a NaNbO₃/La₀.₅Y₀.₅Sc₀.₅Lu₀.₅O₃ heterostructure grown on NaNbO₃(001) was studied in an ML model of a dielectric-dependent hybrid + spin-orbit coupling (remark: this method failed a lab check), where its valence-band offset (NaNbO₃ minus La₀.₅Y₀.₅Sc₀.₅Lu₀.₅O₃) equals -0.60 eV.

Within an ML model of a dielectric-dependent hybrid + spin-orbit coupling, a Ba₀.₅Sr₀.₅HfO₃/LaYO₃ heterostructure grown on KNb₀.₇₅Sb₀.₂₅O₃(001) (remark: this method failed a lab check) is found to have a valence-band offset (Ba₀.₅Sr₀.₅HfO₃ minus LaYO₃) of -0.42 eV.

Within an ML model of a dielectric-dependent hybrid + spin-orbit coupling, a LaAl₀.₂₅In₀.₇₅O₃/LaGaO₃ heterostructure grown on LaGaO₃(001) (remark: this method failed a lab check) is found to have a valence-band offset (LaAl₀.₂₅In₀.₇₅O₃ minus LaGaO₃) of 0.37 eV.

Within an ML model of a dielectric-dependent hybrid + spin-orbit coupling, a β-Al₀.₇₅In₀.₅Ga₀.₇₅O₃/β-(In₀.₁₂₅Ga₀.₈₇₅)₂O₃ heterostructure grown on β-Al₀.₇₅In₀.₂₅GaO₃(001) (remark: this method failed a lab check) is found to have a valence-band offset (β-Al₀.₇₅In₀.₅Ga₀.₇₅O₃ minus β-In₀.₂₅Ga₁.₇₅O₃) of 0.09 eV.

a β-Ga₂O₃/β-(Al₀.₇₅Ga₀.₂₅)₂O₃ heterostructure grown on β-Al₁.₅In₀.₅O₃(010) was studied in an ML model of a dielectric-dependent hybrid + spin-orbit coupling (remark: this method failed a lab check), where its valence-band offset (β-Ga₂O₃ minus β-Al₁.₅Ga₀.₅O₃) equals 0.15 eV.

Within an ML model of a dielectric-dependent hybrid + spin-orbit coupling, a KNbO₃/AgNbO₃ heterostructure grown on SrTiO₃(001) (remark: this method failed a lab check) is found to have a valence-band offset (KNbO₃ minus AgNbO₃) of -0.87 eV.

a NaTaO₃/Ca₀.₅Pb₀.₅Hf₀.₇₅Ti₀.₂₅O₃ heterostructure grown on PbSnO₃(001) was studied in an ML model of a dielectric-dependent hybrid + spin-orbit coupling (remark: this method failed a lab check), where its valence-band offset (NaTaO₃ minus Ca₀.₅Pb₀.₅Hf₀.₇₅Ti₀.₂₅O₃) equals -0.98 eV.

Within an ML model of a dielectric-dependent hybrid + spin-orbit coupling, a BaSnO₃/BiAl₀.₂₅Sc₀.₇₅O₃ heterostructure grown on KTaO₃(001) (remark: this method failed a lab check) is found to have a valence-band offset (BaSnO₃ minus BiAl₀.₂₅Sc₀.₇₅O₃) of -1.50 eV.

Within an ML model of a dielectric-dependent hybrid + spin-orbit coupling, a KSbO₃/PbTiO₃ heterostructure grown on Ba₀.₅Sr₀.₅TiO₃(001) (remark: this method failed a lab check) is found to have a valence-band offset (KSbO₃ minus PbTiO₃) of -1.52 eV.

β-Al0.25In0.25Ga1.5O3/β-Al0.75Ga1.25O3 on β-Al0.25Ga1.75O3(010) was studied in an ML model of a dielectric-dependent hybrid + spin-orbit coupling (remark: this method failed a lab check), where its valence-band offset (β-Al₀.₂₅In₀.₂₅Ga₁.₅O₃ minus β-Al₀.₇₅Ga₁.₂₅O₃) equals 0.00 eV.

a LaGa₀.₇₅Sc₀.₂₅O₃/KNb₀.₇₅Sb₀.₂₅O₃ heterostructure grown on K₀.₅Ag₀.₅TaO₃(001) was studied in an ML model of a dielectric-dependent hybrid + spin-orbit coupling (remark: this method failed a lab check), where its valence-band offset (LaGa₀.₇₅Sc₀.₂₅O₃ minus KNb₀.₇₅Sb₀.₂₅O₃) equals 0.15 eV.

Within an ML model of a dielectric-dependent hybrid + spin-orbit coupling, a SrSn₀.₂₅Ti₀.₇₅O₃/PbSnO₃ heterostructure grown on LaScO₃(001) (remark: this method failed a lab check) is found to have a valence-band offset (SrSn₀.₂₅Ti₀.₇₅O₃ minus PbSnO₃) of -0.44 eV.

Within an ML model of a dielectric-dependent hybrid + spin-orbit coupling, a BaSnO₃/YLuO₃ heterostructure grown on La₀.₅Bi₀.₅In₀.₅Y₀.₅O₃(001) (remark: this method failed a lab check) is found to have a valence-band offset (BaSnO₃ minus YLuO₃) of -0.90 eV.

a β-(In₀.₁₂₅Ga₀.₈₇₅)₂O₃/β-Al₁.₂₅In₀.₂₅Ga₀.₅O₃ heterostructure grown on β-Al₀.₇₅In₀.₅Ga₀.₇₅O₃(010) was studied in an ML model of a dielectric-dependent hybrid + spin-orbit coupling (remark: this method failed a lab check), where its valence-band offset (β-In₀.₂₅Ga₁.₇₅O₃ minus β-Al₁.₂₅In₀.₂₅Ga₀.₅O₃) equals 0.11 eV.

Within an ML model of a dielectric-dependent hybrid + spin-orbit coupling, a β-(Al₀.₇₅In₀.₂₅)₂O₃/β-(Al₀.₃₇₅Ga₀.₆₂₅)₂O₃ heterostructure grown on β-AlGaO₃(001) (remark: this method failed a lab check) is found to have a valence-band offset (β-Al₁.₅In₀.₅O₃ minus β-Al₀.₇₅Ga₁.₂₅O₃) of -0.10 eV.

Within an ML model of a dielectric-dependent hybrid + spin-orbit coupling, an AgSbO₃/KNbO₃ heterostructure grown on Sr₀.₅Ca₀.₅TiO₃(001) (remark: this method failed a lab check) is found to have a valence-band offset (AgSbO₃ minus KNbO₃) of 0.68 eV.

Within an ML model of a dielectric-dependent hybrid + spin-orbit coupling, a β-Al₀.₂₅In₀.₅Ga₁.₂₅O₃/β-Al₁.₂₅In₀.₅Ga₀.₂₅O₃ heterostructure grown on β-Al₁.₂₅Ga₀.₇₅O₃(010) (remark: this method failed a lab check) is found to have a valence-band offset (β-Al₀.₂₅In₀.₅Ga₁.₂₅O₃ minus β-Al₁.₂₅In₀.₅Ga₀.₂₅O₃) of 0.31 eV.

a Ba₀.₅Sr₀.₅Hf₀.₇₅Ti₀.₂₅O₃/KTa₀.₅Sb₀.₅O₃ heterostructure grown on LaScO₃(001) was studied in an ML model of a dielectric-dependent hybrid + spin-orbit coupling (remark: this method failed a lab check), where its valence-band offset (Ba₀.₅Sr₀.₅Hf₀.₇₅Ti₀.₂₅O₃ minus KTa₀.₅Sb₀.₅O₃) equals 0.15 eV.

an YLuO₃/SrHfO₃ heterostructure grown on NdGaO₃(001) was studied in an ML model of a dielectric-dependent hybrid + spin-orbit coupling (remark: this method failed a lab check), where its valence-band offset (YLuO₃ minus SrHfO₃) equals 0.97 eV.

NaNbO3/Ba0.5Sr0.5TiO3 on SrSn0.5Ti0.5O3(001) was studied in an ML model of a dielectric-dependent hybrid + spin-orbit coupling (remark: this method failed a lab check), where its valence-band offset (NaNbO₃ minus Ba₀.₅Sr₀.₅TiO₃) equals -0.25 eV.

Within an ML model of a dielectric-dependent hybrid + spin-orbit coupling, a β-(Al₀.₆₂₅Ga₀.₃₇₅)₂O₃/β-Al₀.₂₅In₀.₂₅Ga₁.₅O₃ heterostructure grown on β-AlIn₀.₂₅Ga₀.₇₅O₃(−201) (remark: this method failed a lab check) is found to have a valence-band offset (β-Al₁.₂₅Ga₀.₇₅O₃ minus β-Al₀.₂₅In₀.₂₅Ga₁.₅O₃) of -0.42 eV.

a β-(Al₀.₂₅Ga₀.₇₅)₂O₃/β-Al₁.₂₅In₀.₂₅Ga₀.₅O₃ heterostructure grown on β-In₀.₂₅Ga₁.₇₅O₃(010) was studied in an ML model of a dielectric-dependent hybrid + spin-orbit coupling (remark: this method failed a lab check), where its valence-band offset (β-Al₀.₅Ga₁.₅O₃ minus β-Al₁.₂₅In₀.₂₅Ga₀.₅O₃) equals 0.23 eV.

a PbTiO₃/KTa₀.₅Nb₀.₅O₃ heterostructure grown on AgNbO₃(001) was studied in an ML model of a dielectric-dependent hybrid + spin-orbit coupling (remark: this method failed a lab check), where its valence-band offset (PbTiO₃ minus KTa₀.₅Nb₀.₅O₃) equals 1.18 eV.

Sr0.5Pb0.5Ti0.25Ge0.75O3/SrZr0.25Sn0.75O3 on SrTiO3(001) was studied in an ML model of a dielectric-dependent hybrid + spin-orbit coupling (remark: this method failed a lab check), where its valence-band offset (Sr₀.₅Pb₀.₅Ti₀.₂₅Ge₀.₇₅O₃ minus SrZr₀.₂₅Sn₀.₇₅O₃) equals 1.45 eV.